Surrogate-model predictions

wurtzite AlN, Sb on interstitial sites in charge state +3 | ML-estimated r2SCAN | migration energy 1.87 eV
GeO2, Ga_O bound to a nearest-neighbour O vacancy carrying total charge +1, rutile | ML-estimated r2SCAN | rate-limiting migration barrier 3.01 eV
germanium, interstitial Pd, q = +2 | surrogate r2SCAN | migration barrier 0.48 eV
SiC (P63mc), oxygen hopping via vacancies, 4H, on C's site, paired with a vacancy of C, charge -2 | ML-predicted r2SCAN | migration barrier 3.89 eV